We used a machine-learned model to estimate what the named method would give for every value below; these are not calculations or measurements. Some random noise has been added.

Note that the ML-predicted r2SCAN segregation energy (best interface site versus semiconductor bulk, negative values favour pile-up) for Ta at an interstitial site at the interface that Si(001) forms with TaMoN (remark: an idealized interface) is -3.4 eV.
For the work of separation after relaxation of an interface holding 1.4e15 F atoms per square centimetre between Ce(001) and TaSi2(10-11) (C40 structure) (remark: this method has passed no lab check, and failed one on pairs that react), ML-predicted r2SCAN+rVV10 yields 1.8 J/m2.
As for the P_S substitutional defect and an extra Ta atom between lattice sites side by side in WS2 (P63/mmc), the neutral binding energy (referenced to the two isolated neutral defects, positive if pairing is favoured) with ML-predicted HSE06 comes out at 2.42 eV.
Modelling Na(110)/N-ended TaN(11-21) (ε-TaN structure) with S impurities at 1.2e15 cm⁻² between film and substrate (remark: this method has passed no lab check, and failed one on pairs that react) with ML-predicted r2SCAN+rVV10, one finds that the relaxed adhesion energy (work per area to split the interface, minimized over which surface keeps the impurity) is 0.9 J/m².
With the ML-predicted r2SCAN functional, the segregation energy (energy change on moving the dopant from inside the semiconductor to its most stable interface site) for the W interstitial at the junction of Pt2Sn3 and Si(001) (remark: an idealized interface) works out to -2.0 eV.
The ML-predicted r2SCAN+rVV10 data give the relaxed interfacial work of separation for the interface between Au(111) and wurtzite-type BeO(11-20) containing 1.3e15 O atoms per square centimetre (remark: this method failed a lab check: a work of adhesion's change between two substrates) as 0.23 J/m2.
This section concerns P substituting for Si placed at the Nb5Si3-on-SiGe(001) interface (remark: an idealized interface), whose segregation energy (energy change on moving the dopant from inside the semiconductor to its most stable interface site) in ML-predicted r2SCAN is about -1.8 eV.
The bulk-to-interface transfer energy (dopant energy at the best interface site minus that in the semiconductor) for the Mo interstitial at the interface that Si(110) forms with V (remark: an idealized interface), according to ML-predicted r2SCAN, is -2.8 eV.
According to ML-predicted HSE06, the binding energy (drop in energy from two distant neutral defects to one neutral pair) for a substitutional Zn atom and an interstitial Li atom on neighbouring sites in Ge equals about 1.36 eV.
Next is As at a site normally held by P and the F interstitial side by side in zinc-blende InP, where ML-predicted HSE06 puts the defect binding energy (pair and separate parts all uncharged, positive means bound) at about 0.23 eV.
The ML-predicted r2SCAN data give the best-site segregation energy (interface minus semiconductor interior) for an interstitial Li atom where Er (hcp) meets Si(111) (remark: an idealized interface) as -0.3 eV.
